Estimated by a model fitted to DFT

Compound  Functional  Remark  Ideal work of separation (W_sep) [J/m2]
cementite-type Cr3C (010)/cubic YH2 (110) interface  estimated r2SCAN+rVV10  -  2.69
tetragonal Zr2Ni (110)/rhombohedral RbYS2 (10-14) interface  estimated r2SCAN+rVV10  this method failed a lab check: work of separation  1.32
α-Ga (001)/hexagonal Pm (0001) interface  estimated r2SCAN+rVV10  -  2.53
Pm-3m PdCu3(100) on I4/mmm Pa(101)  estimated r2SCAN+rVV10  -  3.96
L12-ordered CuAu3 (100)/orthorhombic SrSnO3 (010) interface  estimated r2SCAN+rVV10  this method failed a lab check: work of separation  1.55
Pnma ZrPtGe(101) on Fm-3m Cu(100)  estimated r2SCAN+rVV10  -  3.1
tetragonal HfSiS (001)/hexagonal TiSe (10-10) interface  estimated r2SCAN+rVV10  -  0.84
cubic NbC (100)/cubic Cu3NbSe4 (110) interface  estimated r2SCAN+rVV10  this method failed a lab check: work of separation  0.96
trigonal SrMg2N2 (0001)/trigonal InSiTe3 (0001) interface  estimated r2SCAN+rVV10  -  0.64
Fm-3m Ni(110) on P42/mnm MoO2(100)  estimated r2SCAN+rVV10  -  1.64
F-43m ZnS(111)B on F-43m AlP(111)B  estimated r2SCAN+rVV10  -  0.52
P42/mnm RuO2(100) on P63/mmc NbSe2(0001)  estimated r2SCAN+rVV10  -  0.43
Pm-3m YbPd(110) on Pbcn W2C(010)  estimated r2SCAN+rVV10  -  3.08
Pnma YF3(010) on F-43m InSb(100)  estimated r2SCAN+rVV10  -  0.28
cubic ScS (100)/tetragonal AuI (001) interface  estimated r2SCAN+rVV10  this method failed a lab check: work of separation  0.44
cubic PbS (100)/tetragonal GeO2 (100) interface  estimated r2SCAN+rVV10  -  0.38